ML-r²SCAN gives the amorphous SiO2/HfO2 interface modified by an oxide layer of 75 at.% B and 25 at.% Y on a cation basis (remark: a learned potential made the glass; this method failed a lab check; the HfO2 is largely crystalline) a gate threshold voltage shift of -0.229 V.
ML-r²SCAN predicts that the amorphous SiO2/HfO2 interface modified by an oxide layer of 75 at.% Sm and 25 at.% La on a cation basis (remark: a learned potential made the glass; this method failed a lab check; the HfO2 is largely crystalline) has a gate threshold voltage shift of -0.537 V.
ML-r²SCAN predicts that the amorphous SiO2/HfO2 interface modified by an oxide layer of 75 at.% Sb and 25 at.% Mg on a cation basis (remark: a learned potential made the glass; this method failed a lab check; the HfO2 is largely crystalline) has a gate threshold voltage shift of -0.222 V.
ML-r²SCAN predicts that the amorphous SiO2/HfO2 interface modified by an oxide layer of 50 at.% Eu and 50 at.% U on a cation basis (remark: a learned potential made the glass; this method failed a lab check; the HfO2 is largely crystalline) has a gate threshold voltage shift of -0.238 V.
ML-r²SCAN gives a stack with Mn oxide between amorphous SiO2 and amorphous HfO2 (remark: a learned potential made the glass; this method failed a lab check; the HfO2 is largely crystalline) a gate threshold voltage shift of -0.412 V.
ML-r²SCAN gives the amorphous SiO2/HfO2 interface modified by an oxide layer of 75 at.% Nb and 25 at.% Bi on a cation basis (remark: a learned potential made the glass; this method failed a lab check; the HfO2 is largely crystalline) a gate threshold voltage shift of -0.341 V.
ML-r²SCAN predicts that the amorphous SiO2/HfO2 interface modified by an oxide layer of 75 at.% Sm and 25 at.% Hg on a cation basis (remark: a learned potential made the glass; this method failed a lab check; the HfO2 is largely crystalline) has a gate threshold voltage shift of -0.720 V.
ML-r²SCAN predicts that amorphous SiO2/HfO2 with an oxide layer of 50% C and 50% Ta (remark: a learned potential made the glass; this method failed a lab check; the HfO2 is largely crystalline) has a gate threshold voltage shift of -0.405 V.
ML-r²SCAN gives amorphous SiO2/HfO2 with an oxide layer of 75% Ga and 25% Nb (remark: a learned potential made the glass; this method failed a lab check; the HfO2 is largely crystalline) a gate threshold voltage shift of 0.090 V.
ML-r²SCAN predicts that the amorphous SiO2/HfO2 interface modified by an oxide layer of 75 at.% Ac and 25 at.% C on a cation basis (remark: a learned potential made the glass; this method failed a lab check; the HfO2 is largely crystalline) has a gate threshold voltage shift of -0.616 V.
ML-r²SCAN gives amorphous SiO2/HfO2 with an oxide layer of 75% Ac and 25% Nd (remark: a learned potential made the glass; this method failed a lab check; the HfO2 is largely crystalline) a gate threshold voltage shift of -0.595 V.
ML-r²SCAN predicts that amorphous SiO2/HfO2 with an oxide layer of 75% Th and 25% Lu (remark: a learned potential made the glass; this method failed a lab check; the HfO2 is largely crystalline) has a gate threshold voltage shift of -0.329 V.
ML-r²SCAN gives the amorphous SiO2/HfO2 interface modified by an oxide layer of 50 at.% Sr and 50 at.% In on a cation basis (remark: a learned potential made the glass; this method failed a lab check; the HfO2 is largely crystalline) a gate threshold voltage shift of -0.777 V.
ML-r²SCAN predicts that the amorphous SiO2/HfO2 interface modified by an oxide layer of 50 at.% Sc and 50 at.% W on a cation basis (remark: a learned potential made the glass; this method failed a lab check; the HfO2 is largely crystalline) has a gate threshold voltage shift of -0.140 V.
ML-r²SCAN gives amorphous SiO2/HfO2 with an oxide layer of 75% Tb and 25% Ga (remark: a learned potential made the glass; this method failed a lab check; the HfO2 is largely crystalline) a gate threshold voltage shift of -0.321 V.
ML-r²SCAN gives the amorphous SiO2/HfO2 interface modified by an oxide layer of 75 at.% Ta and 25 at.% Rb on a cation basis (remark: a learned potential made the glass; this method failed a lab check; the HfO2 is largely crystalline) a gate threshold voltage shift of -0.809 V.
ML-r²SCAN gives the amorphous SiO2/HfO2 interface modified by an oxide layer of 75 at.% Ta and 25 at.% La on a cation basis (remark: a learned potential made the glass; this method failed a lab check; the HfO2 is largely crystalline) a gate threshold voltage shift of -0.264 V.
ML-r²SCAN predicts that an amorphous SiO2/HfO2 gate stack with 10.9×10¹⁴ cations/cm² in its 50% W–50% Zr oxide dipole layer (remark: a learned potential made the glass; this method failed a lab check; the HfO2 is largely crystalline) has a gate threshold voltage shift of -0.150 V.
ML-r²SCAN predicts that amorphous SiO2/HfO2 with an oxide layer of 75% La and 25% Gd (remark: a learned potential made the glass; this method failed a lab check; the HfO2 is largely crystalline) has a gate threshold voltage shift of -0.608 V.
ML-r²SCAN gives the amorphous SiO2/HfO2 interface modified by an oxide layer of 75 at.% Ti and 25 at.% Yb on a cation basis (remark: a learned potential made the glass; this method failed a lab check; the HfO2 is largely crystalline) a gate threshold voltage shift of -0.066 V.
ML-r²SCAN gives the amorphous SiO2/HfO2 interface modified by an oxide layer of 50 at.% Ba and 50 at.% Tb on a cation basis (remark: a learned potential made the glass; this method failed a lab check; the HfO2 is largely crystalline) a gate threshold voltage shift of -0.958 V.
ML-r²SCAN predicts that the amorphous SiO2/HfO2 interface modified by an oxide layer of 50 at.% Dy and 50 at.% W on a cation basis (remark: a learned potential made the glass; this method failed a lab check; the HfO2 is largely crystalline) has a gate threshold voltage shift of -0.214 V.
ML-r²SCAN predicts that amorphous SiO2/HfO2 with an oxide layer of 75% Al and 25% Ga (remark: a learned potential made the glass; this method failed a lab check; the HfO2 is largely crystalline) has a gate threshold voltage shift of 0.195 V.
ML-r²SCAN gives the amorphous SiO2/HfO2 interface modified by an oxide layer of 50 at.% Sn and 50 at.% Ra on a cation basis (remark: a learned potential made the glass; this method failed a lab check; the HfO2 is largely crystalline) a gate threshold voltage shift of -0.736 V.